Ba2MnO4 (001) [P2_1/c] (from the bulk band edges) was studied in ML-r2SCAN+U, where its IP equals 2.9 eV.

Within ML-r2SCAN with HSE06's shift, amorphous Hf0.74Al0.21Zr0.05O1.895 (remark: a learned potential made the glass; this method failed a lab check) is found to have a predicted Eg (Tauc) of 5.5 eV.

Rb2SnGeTe4 [P2_1/c] was studied in ML-r2SCAN+rVV10, where its heat of formation equals -0.6 eV atom⁻¹.

Within ML-r2SCAN meta-GGA, Mn2La8Bi [C2/m] is found to have a heat of formation of -0.1 eV atom⁻¹.

ZnMnIn4O8 [F-43m] (at 300 K) was studied in ML-r2SCAN+U, where its monoisotopic lattice thermal conductivity equals 18 W/(m K).

Within ML-HSEsol, CuIn17Sb6S36 [Pm] is found to have a predicted bandgap energy of 1.3 eV.

NaYO2 (01-12) [R-3c] was studied in ML-r2SCAN meta-GGA, where its IP equals 4.4 eV.

Within ML-r2SCAN, quasi-harmonic to first order, Zr2Al3 [P4/m] is found to have an αV/3 at 300 K (r2SCAN) of 9 10⁻⁶/K.

P4/mcc TaTe4(100) on R-3m Bi2GeTe4(0001) was studied in ML-r2SCAN+rVV10 (remark: this method failed a lab check), where its work per unit area to separate the interface into two free surfaces equals 0.3 J/m2.

YTiO3F [C2/m] (at 300 K) was studied in ML-r2SCAN meta-GGA, where its monoisotopic lattice thermal conductivity equals 4 W/(m K).

amorphous Ta0.75Ga0.15Ti0.1O2.3 was studied in ML-r2SCAN meta-GGA (remark: a learned potential made the glass), where its ε(0) equals 18.

A neutral Sr vacancy in SrCuSn [Pnma] (Sr-rich) was studied in ML-r2SCAN meta-GGA, where its energy of formation equals 2.6 eV.

Within ML-r2SCAN meta-GGA, Ca8B3N8 [C2/m] is found to have a predicted bandgap energy of 0.0 eV.

Within ML-r2SCAN+rVV10, Ca2AlZn3 (20-1) [Cm] is found to have a surface energy σ of 0.8 J/m2.

RaSbO2At [Cmcm] was studied in ML-r2SCAN+rVV10, where its electron effective mass m* equals 0.6 m_e.

amorphous Hf41Zr23Al20Ta16 oxide was studied in ML-r2SCAN+rVV10 (remark: a learned potential made the glass), where its dens. equals 7.3 g/cm^3.